# Learned estimates of DFT results for possibly hypothetical materials

At the ML-r2SCAN+rVV10 level, Ca4P2O(001) covered by ZrOS(100) (remark: this method failed a lab check) shows a work of separation (WoS) of 1.76 J m⁻².

According to ML-r2SCAN meta-GGA, a single B ↔ Ge site swap in B3Ge [No. 223] (charge: 0) has an E_f (close antisite pair) of 2.00 eV.